All values below are estimates from a machine-learned model of what the named method would give, not calculations or measurements. Some random noise has been added.

With exchange and correlation described by surrogate HSE06, the neutral-pair binding energy (positive when the pair is more stable than its separate neutral parts) for interstitial N trapped at a vacancy left by a missing Ga atom in crystalline InGaZnO4, with Ga and Zn ordered in rows is about 4.30 eV.
At the surrogate HSE06 level, the neutral-pair binding energy for Mo occupying one Sn site as a nearest neighbour of the F_O substitutional defect in rutile SnO2 is 2.04 eV.
At the surrogate HSE06 level, the binding energy (neutral pair relative to its separate neutral parts, positive if bound) for diamond with a single Mn atom replacing C sitting right next to interstitial B is 5.0 eV.
Method: surrogate HSE06; property: pairing energy (isolated neutral defects minus neutral pair, positive if bound); structure: an interstitial Ag atom and the Hf_i defect on neighbouring sites in 3C-SiC; value: 2.37 eV.
If you need the defect-pair binding energy for Bi at a site normally held by O adjacent to As at a site normally held by O in Al2O3 (C2/m) (remark: all defects neutral), surrogate HSE06 gives about 0.8 eV.
Surrogate HSE06 binding energy (energy released when two neutral defects form a neutral pair) for the Zn vacancy directly beside B at a site normally held by Zn in InGaZnO4: about 2.5 eV.
Turning to the nearest-neighbour pair of a single Li interstitial and the C_N substitutional defect in AlN (P63mc), the surrogate HSE06 pair binding energy (energy of the isolated neutral defects minus that of the neutral pair) amounts to 4.0 eV.
The surrogate HSE06 functional places the pair binding energy (energy of the isolated neutral defects minus that of the neutral pair) for a defect pair in Sc2O3 with a single S atom replacing O next to Zr at an interstitial site at 1.1 eV.
